These calculated values have been blurred a little, so none is exact

## wurtzite ZnO, 1NN complex of Cu substituting for Zn with an empty Zn lattice site
approximate HSE06 results
binding energy for Cu_Zn(0) + v_Zn(-1) → Cu_Zn–v_Zn(-1): 0.4 eV

## bixbyite In2O3, nearest-neighbour configuration of the In vacancy and substitutional Zn on the In site
approximate HSE06 results
remark: Zn_In–v_In(-4) may not be converged
binding energy (attraction positive) for Zn_In(-1) + v_In(-3) → Zn_In–v_In(-4): -1.03 eV

## alpha-Al2O3, nearest-neighbour pair of one F atom in place of a host O atom and La at a site normally held by Al
approximate HSE06 results
remark: the host may rearrange around F_O–La_Al(+3)
binding energy (positive if they attract) (F_O(+1) + La_Al(+2) → F_O–La_Al(+3)): -0.02 eV

## hexagonal GaN, Ca occupying one Ga site and a single S atom replacing N on neighbouring sites
approximate HSE06 results
binding energy with pair and constituents neutral: 3.08 eV

## monoclinic HfO2, first-neighbour pair formed by the S-on-O substitution and substitutional N on the O site
approximate HSE06 results
remark: N_O–S_O(+7) has rearranged away from the named sites; N_O–S_O(+7) may not be converged; the host may rearrange around N_O(+3); a level of N_O–S_O may be missing
binding energy associated with N_O(+3) + S_O(+4) → N_O–S_O(+7): 1.37 eV